# A fitted model's guesses for possibly hypothetical materials (not calculations)

| crystal | symmetry | case | method | migration energy ΔE_m [eV] |
|---|---|---|---|---|
| AgAl3As2O2 | P-4m2, No. 115 | vacancy-mediated silver self-diffusion, ion charge: 1, path: the easiest | ML-r²SCAN+rVV10 on a learned potential's paths | 0.31 |